Rough figures, taken from calculations and perturbed at random

| crystal | space group | system | theory | remark | result |
|---|---|---|---|---|---|
| monoclinic HfO2 | - | nearest-neighbor pair of Si at a Hf site and S at an O site | approximate HSE06 | a level of S_O–Si_Hf may be missing | neutral binding energy 2.14 eV |
| diamond cubic Si | - | In_Si-Co_i pair | approximate HSE06 | - | binding energy (positive if they attract) (Fermi level at the conduction band's bottom) 0.65 eV |
| alpha-quartz SiO2 | P3221 | nearest-neighbour configuration of a single F interstitial and S on the O sublattice | approximate HSE06 | S_O–F_i(+3) can rearrange into a lower defect; S_O–F_i(+3) may not be converged; the host may rearrange around S_O–F_i(+3); S_O(+2) may not be converged; the host may rearrange around S_O(+2); F_i(+1) can rearrange into a lower defect; F_i can rearrange into a lower defect | binding energy (positive if they attract) (S_O(+2) + F_i(+1) → S_O–F_i(+3)) 1.69 eV |
| 4H-SiC | P63mc | As on Si's site next to interstitial H | approximate HSE06 | - | binding energy (positive if they attract) (between neutral defects) 2.95 eV |
| monoclinic ZrO2 | - | nearest-neighbour pair of a single Nb atom replacing Zr and the Y-on-Zr substitution | approximate HSE06 | - | neutral complex dissociation energy 3.55 eV |
| alpha-Al2O3 | - | N on O's site next to N on O's site | approximate HSE06 | - | binding energy (positive if they attract) (N_O(-1) + N_O(-1) → N_O–N_O(-2)) 0.04 eV |